Properties predicted by machine learning for materials that may not exist (not first-principles results):

* Ag2Tl3OsO6 (C2/m, No. 12): ML-r²SCAN Drude plasma energy ħΩ_p 1.68 eV
* Gd2Cr3O12 (Fddd, No. 70): ML-r2SCAN+rVV10, without spin-orbit coupling, over all directions average electron effective mass 1.75 m₀
* tetragonal TaP(103)/tetragonal SnO(001) interface: ML-r2SCAN+rVV10 with HSE06 band edges (remark: this method failed a lab check) barrier height ΦBn -0.16 eV
* Ag (Fm-3m), dilute Ti solute: ML-r²SCAN solution energy E_sol (elemental solute reference) 0.60 eV
* Pd2Sc2O7 (Fd-3m, No. 227): ML-r2SCAN+U and HSE06 electronic dielectric constant 7.01
* W2Si3O12 (P1, No. 1): ML-r²SCAN shear modulus 43.3 GPa
* ZnxMg1−xSe (x = 0.4375)/Al0.875Ga0.125As0.25Sb0.75 heterostructure, coherently strained to (001)-oriented GaAs: ML-HSE06 + SOC (remark: this method failed a lab check) valence band offset of the first layer with respect to the second layer -2.03 eV
* Ga2HfO5 (Pnnm, No. 58): ML-r²SCAN hole effective mass 3.16 m₀
* KTaO3/Y0.5Bi0.5Sc0.25In0.75O3 on PbZr0.5Hf0.5O3(001): an ML model of a dielectric-dependent hybrid + SOC (remark: this method failed a lab check) valence band offset of the first layer with respect to the second layer -0.55 eV
* amorphous Mo42Si34Ta24 oxide: ML-r2SCAN+rVV10 (remark: a learned potential made the glass) density 4.51 g/cc
* HfSi2P4 (P-3m1), (0001) surface: ML-r²SCAN ionization potential (IP) 5.63 eV
* SrTmMg7Au7 (Fm-3m, No. 225): ML-r²SCAN Drude plasma energy ħΩ_p 5.67 eV
* GaB2 (P6/mmm): ML-r²SCAN mean linear CTE at 300 K 15.2 ppm/°C
* P63/mmc LaSeF(0001) on F-43m ZnTe(111)A: ML-r2SCAN+rVV10 with HSE06 band edges valence band offset of the film with respect to the substrate -0.76 eV
* GdPd2Si (010) surface (Pnma, No. 62): ML-RPBE DFT-RPBE adsorption energy E_ads of Cl -2.14 eV
* a-Te–Al–Y–O (16.5 at.% Te, 11.4 at.% Al, 8.8 at.% Y and 63.3 at.% O): an ML model of a learned potential density 4.42 g/cc